Properties predicted by machine learning for real and hypothetical materials (not first-principles results)

[ML-r2SCAN+rVV10 with HSE06 band edges] Tb2O2Te (101) with a cubic ZnS (110) overlayer (remark: 4f levels left out): valence band discontinuity ΔEv (positive if higher in the film) = -1.71 eV
[ML-r2SCAN+rVV10 with HSE06 band edges] P4mm BaTiO3(100) on I-43d Bi4Si3O12(110): valence band discontinuity ΔEv (positive if higher in the film) = 0.12 eV
[ML-r2SCAN+rVV10 with HSE06 band edges] GaPO4 (0001) with an As2Se3 (010) overlayer, coincidence cell 2: valence band discontinuity ΔEv (positive if higher in the film) = 2.58 eV
[ML-r2SCAN+rVV10 with HSE06 band edges] cubic ZnS (110) with a SrSe (100) overlayer: valence band discontinuity ΔEv (positive if higher in the film) = 0.69 eV
[ML-r2SCAN+rVV10 with HSE06 band edges] Ibam SiSe2(110) on I41/amd ScPO4(100): valence band discontinuity ΔEv (positive if higher in the film) = 2.61 eV
[ML-r2SCAN+rVV10 with HSE06 band edges] SrY2O4 (001) with a SiO2 (001) [I-42d] overlayer: valence band discontinuity ΔEv (positive if higher in the film) = -1.84 eV
[ML-r2SCAN+rVV10 with HSE06 band edges] CaPtF6 (01-12) with a PbSe (110) overlayer: valence band discontinuity ΔEv (positive if higher in the film) = 3.78 eV
[ML-r2SCAN+rVV10 with HSE06 band edges] P21/c XeF4(11-1) on P-1 CaGe2O5(10-1): valence band discontinuity ΔEv (positive if higher in the film) = -0.93 eV
[ML-r2SCAN+rVV10 with HSE06 band edges] CaTa4O11 (10-12) with a Cu2ZnSiS4 (110) overlayer: valence band discontinuity ΔEv (positive if higher in the film) = 2.60 eV
[ML-r2SCAN+rVV10 with HSE06 band edges] Rb2S3 (010) with a ThOSe (001) overlayer: valence band discontinuity ΔEv (positive if higher in the film) = -0.64 eV
[ML-r2SCAN+rVV10 with HSE06 band edges] V2O5 (001) with a BaPdS2 (110) overlayer: valence band discontinuity ΔEv (positive if higher in the film) = 1.90 eV
[ML-r2SCAN+rVV10 with HSE06 band edges] AgScSe2 (10-10) with an AgGaS2 (101) overlayer: valence band discontinuity ΔEv (positive if higher in the film) = -0.81 eV
[ML-r2SCAN+rVV10 with HSE06 band edges] F-43m ScPtSb(110) on P42/mnm MgH2(110): valence band discontinuity ΔEv (positive if higher in the film) = 3.63 eV
[ML-r2SCAN+rVV10 with HSE06 band edges] Ibam SiS2(010) on C2/m BaBiO3(010), fit 3: valence band discontinuity ΔEv (positive if higher in the film) = -2.04 eV
[ML-r2SCAN+rVV10 with HSE06 band edges] RbH (100) with an In2O3 (110) overlayer: valence band discontinuity ΔEv (positive if higher in the film) = -0.57 eV
[ML-r2SCAN+rVV10 with HSE06 band edges] Pm-3m SrTiO3(100) on Fm-3m Mg2Ge(110), fit 3: valence band discontinuity ΔEv (positive if higher in the film) = -3.25 eV